Learned estimates of DFT results for real and hypothetical materials (not simulated directly)

Calculations on the (111) face of ordered IrGa0.5Al0.5 in C2 with ML-r2SCAN+rVV10 yield a work function of 4.90 eV.